La3NdZn6PdRu (R3m); ML-r2SCAN; resistivity at 300 K: 94 μΩ cm
Ge5C2N4(11-20) slab (P63cm); ML-r2SCAN; surface energy: 1.96 J/m²
Ba3Ti2O7 (barium titanium oxide) (Fmm2), point defect C_{O}; ML-r2SCAN with HSE06 band edges (remark: further charges may be stable); transition level above valence band (+1/0): 2.60 eV
TaZn2 (P-62m); ML-r2SCAN, quasi-harmonic to first order; mean linear thermal expansion at 300 K by r2SCAN: 10.5 10⁻⁶/K